{"formula": "a-La0.6Sc0.4O1.5/monolayer MoS2", "xc": "ML-r2SCAN with hybrid band edges", "remark": "a learned potential made the glass; this method failed a lab check", "electron injection barrier [eV]": 3.66}
{"formula": "a-La2O3/Si", "xc": "ML-r2SCAN with hybrid band edges, after melting in r2SCAN", "remark": "this method failed a lab check", "electron injection barrier [eV]": 1.75}
{"formula": "a-ZrO1.45N0.36/GaN", "xc": "ML-r2SCAN with hybrid band edges", "remark": "a learned potential made the glass; this method failed a lab check", "electron injection barrier [eV]": 0.81}
{"formula": "a-Dy0.9Ti0.1O1.55/4H-SiC", "xc": "ML-r2SCAN with hybrid band edges", "remark": "a learned potential made the glass; this method failed a lab check; 4f levels left out", "electron injection barrier [eV]": 0.01}
{"formula": "amorphous Ti0.8Sc0.2O1.9 on GaN", "xc": "ML-r2SCAN with hybrid band edges", "remark": "a learned potential made the glass; this method failed a lab check", "electron injection barrier [eV]": 0.74}
{"formula": "a-Sr2Ta2O7/SiGe", "xc": "ML-r2SCAN with hybrid band edges", "remark": "a learned potential made the glass; this method failed a lab check", "electron injection barrier [eV]": 1.77}
{"formula": "a-Sc0.6In0.4O1.5/GaN", "xc": "ML-r2SCAN with hybrid band edges", "remark": "a learned potential made the glass; this method failed a lab check", "electron injection barrier [eV]": 0.01}
{"formula": "a-Lu0.9Al0.1O1.5/GaN", "xc": "ML-r2SCAN with hybrid band edges", "remark": "a learned potential made the glass; this method failed a lab check", "electron injection barrier [eV]": 1.44}
{"formula": "a-Er0.6Sc0.4O1.5/monolayer MoS2", "xc": "ML-r2SCAN with hybrid band edges", "remark": "a learned potential made the glass; this method failed a lab check; 4f levels left out", "electron injection barrier [eV]": 3.32}
{"formula": "a-Ta0.8Ge0.2O2.4/monolayer MoS2", "xc": "ML-r2SCAN with hybrid band edges", "remark": "a learned potential made the glass; this method failed a lab check", "electron injection barrier [eV]": 1.19}
{"formula": "amorphous Zn0.9Al0.1Te1.05 on 4H-SiC", "xc": "ML-r2SCAN with hybrid band edges", "remark": "a learned potential made the glass; this method failed a lab check", "electron injection barrier [eV]": 0.56}
{"formula": "amorphous LaYO3 on Ga2AsSb", "xc": "ML-r2SCAN with hybrid band edges", "remark": "a learned potential made the glass; this method failed a lab check", "electron injection barrier [eV]": 2.39}
{"formula": "a-Hf0.8Ge0.2O2/GaN", "xc": "ML-r2SCAN with hybrid band edges", "remark": "a learned potential made the glass; this method failed a lab check", "electron injection barrier [eV]": 1.86}
{"formula": "a-CaO/4H-SiC", "xc": "ML-r2SCAN with hybrid band edges", "remark": "a learned potential made the glass; this method failed a lab check", "electron injection barrier [eV]": -0.60}
{"formula": "a-Ti0.6Be0.4S1.6/monolayer WS2", "xc": "ML-r2SCAN with hybrid band edges", "remark": "a learned potential made the glass; this method failed a lab check", "electron injection barrier [eV]": 0.36}
{"formula": "a-ZrO2/SiGe", "xc": "ML-r2SCAN with hybrid band edges", "remark": "a learned potential made the glass; this method failed a lab check", "electron injection barrier [eV]": 1.47}